Learned estimates of DFT results for possibly hypothetical materials (not first-principles results):

NaInSi2P4 (#82), U-on-Si substitution | an ML model of the study of a defect (r2SCAN, against HSE06's band edges) (remark: further charges may be stable) | defect's formation energy in mid-gap, under the growth that favours it 2.22 eV
Ca3InN3 (P21/c), interstitial N, in the growth that favours it most | ML-r2SCAN with HSE06 band edges (remark: further charges may be stable) | formation energy with Fermi level in mid gap 2.15 eV
Zn3WO6 (#61), Cu-on-W substitution, in the growth that favours it most | ML-r2SCAN with HSE06 band edges (remark: further charges may be stable) | formation energy with Fermi level in mid gap 3.11 eV
sulfate of potash magnesia (#60), O interstitial, in the growth that favours it most | ML-r2SCAN with HSE06 band edges (remark: further charges may be stable) | formation energy with Fermi level in mid gap 3.22 eV
weberite-type Y3TaO7 (#20), F-on-O substitution, in the growth that favours it most | ML-r2SCAN with HSE06 band edges (remark: further charges may be stable) | formation energy with Fermi level in mid gap -0.81 eV
hafnium oxide (#61), interstitial H atom, in the growth that favours it most | ML-r2SCAN with HSE06 band edges (remark: further charges may be stable) | formation energy with Fermi level in mid gap 1.13 eV
LaSb3Se9 (#12), La-on-Sb antisite defect, in the growth that favours it most | ML-r2SCAN with HSE06 band edges (remark: further charges may be stable) | formation energy with Fermi level in mid gap 0.42 eV
Mg2HgZnS4 (#121), Zn-on-Hg antisite defect, in the growth that favours it most | ML-r2SCAN with HSE06 band edges (remark: further charges may be stable) | formation energy with Fermi level in mid gap 0.00 eV
BaSc2Te4 (#62), K-on-Ba substitution, in the growth that favours it most | ML-r2SCAN+rVV10 with HSE06 band edges (remark: further charges may be stable) | formation energy with Fermi level in mid gap -0.26 eV
SrNb8O14 (#55), interstitial Zn atom | an ML model of the study of a defect (r2SCAN, against HSE06's band edges) (remark: further charges may be stable) | defect's formation energy in mid-gap, under the growth that favours it 1.26 eV
Li6SeS3 (#148), S-on-Li antisite defect, in the growth that favours it most | ML-r2SCAN+rVV10 with HSE06 band edges (remark: further charges may be stable) | formation energy with Fermi level in mid gap 1.84 eV
lithium sulfide (#96), N-on-S substitution, in the growth that favours it most | ML-r2SCAN with HSE06 band edges (remark: further charges may be stable) | formation energy with Fermi level in mid gap 1.69 eV
BaZnO2 (Pnma), K on Ba's site, in the growth that favours it most | ML-r2SCAN with HSE06 band edges (remark: further charges may be stable) | formation energy with Fermi level in mid gap -0.27 eV
β-barium hexafluorozirconate, interstitial Pt atom, in the growth that favours it most | ML-r2SCAN with HSE06 band edges (remark: further charges may be stable) | formation energy with Fermi level in mid gap 3.07 eV
CsCuUS3 (#62), Cu vacancy, in the growth that favours it most | ML-r2SCAN with HSE06 band edges (remark: further charges may be stable) | formation energy with Fermi level in mid gap 0.21 eV
Ag2Al2SeS3 (#5), Co-on-Al substitution, in the growth that favours it most | ML-r2SCAN with HSE06 band edges (remark: further charges may be stable) | formation energy with Fermi level in mid gap 0.48 eV
Sr2ZnBiP (#11), Tm-on-Sr substitution, in the growth that favours it most | ML-r2SCAN+rVV10 with HSE06 band edges (remark: further charges may be stable) | formation energy with Fermi level in mid gap 1.34 eV
SrMg2N2 (P-3m1), interstitial Pd, in the growth that favours it most | ML-r2SCAN with HSE06 band edges (remark: further charges may be stable) | formation energy with Fermi level in mid gap 4.65 eV
MgAs4 (P41212), Mg vacancy, in the growth that favours it most | ML-r2SCAN with HSE06 band edges (remark: further charges may be stable) | formation energy with Fermi level in mid gap 1.47 eV
BaSr2PbTe4 (#47), Te vacancy, in the growth that favours it most | ML-r2SCAN with HSE06 band edges (remark: further charges may be stable) | formation energy with Fermi level in mid gap 1.60 eV
FrRbAt2O6 (#6), Rb vacancy, in the growth that favours it most | ML-r2SCAN with HSE06 band edges (remark: further charges may be stable) | formation energy with Fermi level in mid gap 0.66 eV
H4Si3O4 (#122), N-on-O substitution, in the growth that favours it most | ML-r2SCAN with HSE06 band edges (remark: further charges may be stable) | formation energy with Fermi level in mid gap 2.26 eV
SrSc2Al2O7 (#139), Al-on-Sc antisite defect, in the growth that favours it most | ML-r2SCAN with HSE06 band edges (remark: further charges may be stable) | formation energy with Fermi level in mid gap 0.87 eV
yttrium nitride (#225), Zr-on-Y substitution, in the growth that favours it most | ML-r2SCAN with HSE06 band edges (remark: further charges may be stable) | formation energy with Fermi level in mid gap -0.93 eV
FePS (#14), N-on-S substitution, in the growth that favours it most | ML-r2SCAN with HSE06 band edges (remark: further charges may be stable) | formation energy with Fermi level in mid gap 2.77 eV
PbAgScSe2O (#9), Li-on-Pb substitution, in the growth that favours it most | ML-r2SCAN with HSE06 band edges (remark: further charges may be stable) | formation energy with Fermi level in mid gap 0.02 eV
mullite-type Bi2Al4O9, Al-on-Bi antisite defect, in the growth that favours it most | ML-r2SCAN with HSE06 band edges (remark: further charges may be stable) | formation energy with Fermi level in mid gap 1.88 eV
NaLa(SeO4)2 (#2), interstitial H atom | an ML model of the study of a defect (r2SCAN, against HSE06's band edges) (remark: further charges may be stable) | defect's formation energy in mid-gap, under the growth that favours it 0.83 eV
SrZn2(AsO4)2 (#14), Al-on-O substitution, in the growth that favours it most | ML-r2SCAN with HSE06 band edges (remark: further charges may be stable) | formation energy with Fermi level in mid gap 4.54 eV
HgCd3S4 (#215), Li-on-Hg substitution | an ML model of the study of a defect (r2SCAN+rVV10, against HSE06's band edges) (remark: further charges may be stable) | defect's formation energy in mid-gap, under the growth that favours it 0.36 eV
NbCoSn half-Heusler, Co vacancy, in the growth that favours it most | ML-r2SCAN with HSE06 band edges (remark: further charges may be stable) | formation energy with Fermi level in mid gap 1.53 eV
CaMo3O10 (#14), Ca vacancy, in the growth that favours it most | ML-r2SCAN with HSE06 band edges (remark: further charges may be stable) | formation energy with Fermi level in mid gap 2.90 eV